Task: estimate the ML-r2SCAN result for MnCo3Al2 (space group P4/mmm).
Answer: shear modulus 124 GPa